Estimates, from a fitted model

# ML-estimated shear modulus [gigapascals]; ML-estimated Debye temperature [K]; ML-estimated bulk modulus K [GPa]; ML-estimated nanoindentation hardness [GPa]
MnSi2 is 119, 729, 150, 12.1
AsCo₆ is 68, 397, 160, 4.26
CoCrPr₂O₆ (Pnma, orthorhombic) is 67, 416, 160, 10.7
LaAlCo4 is 41.7, 312, 110, 4.75
MgHf3.9Zr0.1N5 is 177, 514, 240, 26.8
RuCl₄O₈ is 9.8, 200, 14, 1.94
CuSb₂ is 31.8, 238, 71, 3.73
Sm₀.₁Sr₀.₉MnO₃ is 78, 503, 140, 8.9
Se₀.₄Mg₁.₆Ge₀.₄₉Sn₀.₅Sb₀.₀₁ is 24.9, 290, 48, 2.53
ScSi₄Mg₁₈N (C2/m, monoclinic) is 32.4, 439, 56, 3.65
Mg₀.₉₆Mn₀.₀₄O₂H₂ (P3̄m1, trigonal) is 36.8, 568, 42, 3.71
LiSrCl₃ is 16.5, 277, 34, 0.55
ZrN₀.₃₇₆C₀.₅₆₄ (Fm3̄m, cubic) is 172, 674, 240, 23.8
GaNb₂B is 113, 492, 190, 8.3
Cd0.13Mg0.87 is 19.2, 335, 37, 0.88
P6/mmm ScCo4Bi is 52, 292, 140, 5.8
Au₄Cr₃H₃O₁₂ is 17.3, 228, 38, 3.25
P63/mmc LiRh3C2 is 66, 382, 180, 7.9
TeTiV is 41.5, 282, 60, 3.76
VTiMo is 56, 375, 180, 4.74
Al₀.₉₅Ni₀.₀₅ is 39.5, 473, 80, 2.92
Pb3Rh5 is 48.5, 222, 150, 3.65
V₃Zr₂LiO₁₂ is 38.7, 441, 80, 6.5
Fe2W3N3 is 148, 437, 320, 13.0
AlHf₆SiN₄ (P6₃/mmc, hexagonal) is 120, 405, 210, 7.8
Zr₂Al₀.₃₇Sb₀.₆₃C is 90, 443, 140, 5.00
P4/mmm Ni2Mn1.82In0.18 is 65, 396, 130, 3.78
CoLi is 26.4, 352, 62, 1.18
Mg4N is 32.9, 483, 55, 2.62
Ge0.9Si0.1O2 is 36.4, 415, 63, 9.0
Sn₄Rh₃ is 56, 278, 130, 5.4
Br₀.₀₃I₀.₉₇Rb is 5.1, 109, 11, 0.084